Estimates for ideal, clean interfaces

{"compound": "Fm-3m AgBr(110) on R-3m NaErS2(10-14)", "method": "ML-estimated r2SCAN+rVV10", "W_sep [J m⁻²]": 0.71}
{"compound": "monoclinic Ba2ZnO3 (001)/orthorhombic Sr3As4 (110)", "method": "ML-estimated r2SCAN+rVV10", "W_sep [J m⁻²]": 1.2}
{"compound": "cubic CoSi2 (111)/rhombohedral YOF (0001)", "method": "ML-estimated r2SCAN+rVV10", "remark": "this method failed a lab check: work of separation", "W_sep [J m⁻²]": 0.62}
{"compound": "orthorhombic SrNbO3 (010)/monoclinic Cu6Sn5 (001)", "method": "ML-estimated r2SCAN+rVV10", "W_sep [J m⁻²]": 1.71}
{"compound": "cubic NdSe (100)/tetragonal Zr2Ni (101)", "method": "ML-estimated r2SCAN+rVV10", "W_sep [J m⁻²]": 1.9}
{"compound": "tetragonal MgGeAs2 (001)/tetragonal Cu2ZnGeTe4 (001)", "method": "ML-estimated r2SCAN+rVV10", "W_sep [J m⁻²]": 1.19}
{"compound": "tetragonal CrO2 (101)/tetragonal TaBO4 (110)", "method": "ML-estimated r2SCAN+rVV10", "remark": "this method failed a lab check: work of separation", "W_sep [J m⁻²]": 1.7}
{"compound": "orthorhombic TaB (010)/orthorhombic TiSi (210)", "method": "ML-estimated r2SCAN+rVV10", "W_sep [J m⁻²]": 4.15}